# Values estimated by a neural network

compound & space group & theory & refractive index at long wavelengths \\
\hline
C$_8$H$_{14}$AgFO$_5$S & P$\bar{1}$ & ML-r2SCAN+rVV10 shifted to the HSE06 gap & 1.63 \\
Cs3K4RbHgF12 & P-1 & ML-r2SCAN shifted to the HSE06 gap & 1.582 \\